# Neural-network predictions for known or invented materials (not first-principles results)

1. F10 Fe3 Mo1 in C2/m, No. 12: ML-r²SCAN+U estimated band gap 1.1 eV
2. aluminum arsenide/Sn<sub>0.09375</sub>Ge<sub>0.90625</sub> (substrate: GaAs(001)): ML-HSE06 + SOC (remark: this method failed a lab check) band offset VBM(first layer) − VBM(second layer) -1.4 eV
3. YNiSb(110) (F-43m) deposited on HZO(001) (P-1) [baddeleyite (001)]: ML-r²SCAN+rVV10 (remark: this method failed a lab check) ideal work of separation 1.5 J/m^2
4. a-(HfO<sub>2</sub>)<sub>0.749</sub>(TiO<sub>2</sub>)<sub>0.134</sub>(La<sub>2</sub>O<sub>3</sub>)<sub>0.061</sub>(Nb<sub>2</sub>O<sub>5</sub>)<sub>0.056</sub>: ML-DFT (r2SCAN) (remark: a learned potential made the glass) static dielectric constant ε<sub>0</sub> 21